Values estimated by a neural network for known or invented materials.

* hexagonal La₆CoIn₂ (space group #189): ML-DFT (r2SCAN) plasma frequency 2.13 eV
* rhombohedral Y₈P₃Te₄Ga (space group #166): ML-DFT (r2SCAN) plasma frequency 2.89 eV
* tetragonal TiCoScGa (space group #119): ML-DFT (r2SCAN) plasma frequency 2.36 eV
* monoclinic Si₂AgBiPd₁₂ (space group #6): ML-DFT (r2SCAN) plasma frequency 3.45 eV